Estimates for ideal, clean interfaces

At the surrogate r2SCAN+rVV10 level, ErSb(100) [Fm$\bar{3}$m] with a Nb$_{3}$Si$_{2}$(100) [P4/mbm] overlayer shows a work of interfacial separation of 2.06 J m⁻².
At the surrogate r2SCAN+rVV10 level, Pr$_{2}$O$_{3}$(01$\bar{1}$1) [P$\bar{3}$m1] with a ZrS$_{3}$(001) [P2$_{1}$/m] overlayer shows a work of interfacial separation of 0.74 J m⁻².